These calculated values have been blurred a little, so none is exact.

Density functional theory with approximate HSE06 hybrid DFT puts the energy barrier for migration within the (0 0 1) plane for Mn migration by the interstitial mechanism in BN (P63/mmc, hexagonal, charge 0, unpaired electrons: 3) at 0.35 eV.
Approximate PBE0 (−/2−) level relative to the valence band maximum for Li on Ga's site in beta-Ga2O3 (C2/m): about 1.93 eV.
Approximate HSE06 hybrid DFT | S_P-N_P in gallium phosphide GaP | association energy (energy cost of separating the pair) for neutral pair from neutral constituents | 0.2 eV
The approximate r2SCAN meta-GGA prediction for the segregation energy E_seg from the Si0.75Ge0.25 interior of Tl incorporated on Ge or Si sites at the boundary between the Si0.75Ge0.25 layer and the underlying Si(110) (areal density 1.19 × 10¹⁴ cm⁻²) (remark: the alloy is an ordered stand-in) is 0.0 eV.
The approximate r2SCAN+rVV10 with HSE06 band edges result for the barrier height for holes going from the film to the substrate of Pbca PdS2(001) on Pm-3m BaSnO3(110) is 2.81 eV.
If you need the interface separation energy for cubic TiN(100) on a δ-NbN(100) substrate, approximate r2SCAN+rVV10 gives 4.1 J m⁻².
The value we adopt for the approximate r2SCAN meta-GGA energy to move the dopant from the silicon interior to the Si0.75Ge0.25 interior of Na as an interstitial at the interface of Si0.75Ge0.25 on Si(110) (1.19×10¹⁴ per cm²) (remark: the alloy is an ordered stand-in) is about -0.2 eV.
The table lists the approximate HSE06 hybrid DFT association energy (energy cost of separating the pair) for neutral pair from neutral constituents for S_Ge-Ga_Ge in Ge as about 0.8 eV.
In this work, the unrelaxed W_sep for Tc3Ru on top of Al2O3 (remark: a learned potential made the glass) at the approximate r2SCAN meta-GGA level is about 1.99 J m⁻².
